Predictions of a model fitted to DFT for real and hypothetical materials (not calculations):

With ML-DFT (PBEsol), we obtain for Mn3CoSi (P1) a resistivity ρ at 300 K of 164 uOhm cm. With ML-DFT (r2SCAN), we obtain for the (010) GdSi62Ag4B2 surface (Cm) a work function Φ of 4.67 eV. With ML-r2SCAN with HSE06's shift, we obtain for glassy P0.75Sr0.25O2.12 (remark: a learned potential made the glass; this method failed a lab check) an estimated Tauc gap of 7.23 eV. Calculations on Sc2PSe (Pmmn) with ML-DFT (r2SCAN) yield a formation energy from the elements of -1.84 eV per atom.